Estimates for ideal, clean interfaces

ML-r2SCAN+rVV10 run on ilmenite-type CaSnO3(0001) covered by MgB9N(0001) finished: W_sep = 0.94 J/m²
ML-r2SCAN+rVV10 run on BaTe2(112) covered by VNi3(001) (remark: this method failed a lab check: work of separation) finished: W_sep = 1.87 J/m²
ML-r2SCAN+rVV10 run on Au(001) on a ZrSi2(001) substrate (remark: this method has passed no lab check, and failed one on pairs that react) finished: W_sep = 2.68 J/m²
ML-r2SCAN+rVV10 run on P63/mmc V2AlC(0001) on P3121 AlAsO4(0001) (remark: this method failed a lab check: work of separation) finished: W_sep = 3.42 J/m²
ML-r2SCAN+rVV10 run on Ta(110) on a Nb-terminated NbB2(0001) substrate (remark: this method has passed no lab check, and failed one on pairs that react) finished: W_sep = 5.57 J/m²
ML-r2SCAN+rVV10 run on BaGeF6(11-20) covered by IrO2(110) (remark: this method failed a lab check: work of separation) finished: W_sep = 1.15 J/m²
ML-r2SCAN+rVV10 run on LiCl(100) covered by ScTaO4(110) finished: W_sep = 0.45 J/m²
ML-r2SCAN+rVV10 run on MnPt(101) covered by Th(100) finished: W_sep = 3.14 J/m²
ML-r2SCAN+rVV10 run on ScAuSn(100) covered by YMg(110) (remark: this method failed a lab check: work of separation) finished: W_sep = 2.05 J/m²
ML-r2SCAN+rVV10 run on P6222 NbGe2(10-11) on P63/mmc PtSb(10-10) finished: W_sep = 1.81 J/m²
ML-r2SCAN+rVV10 run on Fd-3m LuRh2(111) on R-3c Ni3C(01-12) finished: W_sep = 4.49 J/m²
ML-r2SCAN+rVV10 run on fcc Co(100) covered by Cu6Sn5(100) finished: W_sep = 2.97 J/m²
ML-r2SCAN+rVV10 run on CoGa3(100) covered by Ga(111) finished: W_sep = 2.01 J/m²
ML-r2SCAN+rVV10 run on cubic C(111) covered by BaNb4O6(001) (remark: this method failed a lab check: work of separation) finished: W_sep = 3.12 J/m²
ML-r2SCAN+rVV10 run on NaH(100) covered by Nb3Si2(110) (remark: this method failed a lab check: work of separation) finished: W_sep = 1.02 J/m²
ML-r2SCAN+rVV10 run on HfGe2(021) covered by RuAl(100) finished: W_sep = 4.29 J/m²
ML-r2SCAN+rVV10 run on Fm-3m Co2MnAl(100) on P63/mmc Ti(10-10) finished: W_sep = 4.72 J/m²
ML-r2SCAN+rVV10 run on HfC(100) covered by SrSn(111) finished: W_sep = 1.29 J/m²
ML-r2SCAN+rVV10 run on BaZrO3(100) covered by CaCl2(100) finished: W_sep = 0.92 J/m²
ML-r2SCAN+rVV10 run on ScPdSb(110) covered by Ti2InN(10-10) (remark: this method failed a lab check: work of separation) finished: W_sep = 1.36 J/m²
ML-r2SCAN+rVV10 run on hexagonal La(0001) covered by TaAs2(10-1) finished: W_sep = 2.66 J/m²
ML-r2SCAN+rVV10 run on Fm-3m Co2MnGe(100) on Pnnm RuP2(101) (remark: this method failed a lab check: work of separation) finished: W_sep = 4.03 J/m²
ML-r2SCAN+rVV10 run on AgGaTe2(110) covered by Pd16S7(110) (remark: this method failed a lab check: work of separation) finished: W_sep = 1.63 J/m²
ML-r2SCAN+rVV10 run on Cs2PtCl6(100) covered by LaGa2(0001) (remark: this method failed a lab check: work of separation) finished: W_sep = 1.96 J/m²
ML-r2SCAN+rVV10 run on Pt3Sn(111) on an IrO2(100) substrate (remark: this method has passed no lab check, and failed one on pairs that react) finished: W_sep = 2.35 J/m²
ML-r2SCAN+rVV10 run on Cu2ZnGeSe4(103) covered by Ca3V2O8(11-2) finished: W_sep = 0.74 J/m²
ML-r2SCAN+rVV10 run on ZnGa2Se4(100) covered by VRh3(110) (remark: this method failed a lab check: work of separation) finished: W_sep = 2.02 J/m²
ML-r2SCAN+rVV10 run on LiH(100) covered by Ba2ZnN2(101) finished: W_sep = 0.45 J/m²
ML-r2SCAN+rVV10 run on Pnma NdRhO3(011) on Fdd2 PdF4(100) finished: W_sep = 3.42 J/m²
ML-r2SCAN+rVV10 run on Rh(001) on a Li2O(110) substrate (remark: this method failed a lab check: a work of adhesion's change between two substrates) finished: W_sep = 1.61 J/m²
ML-r2SCAN+rVV10 run on Co2MnSi(111) covered by TaN(10-10) [P-6m2] finished: W_sep = 2.95 J/m²
ML-r2SCAN+rVV10 run on TaN(10-10) [P-62m] covered by VB2(10-12) finished: W_sep = 3.93 J/m²